Output of a DFT surrogate for possibly hypothetical materials

With ML-DFT (r2SCAN), we obtain for a RuB2 contact on diamond(111) an interface energy of 3.56 J/m².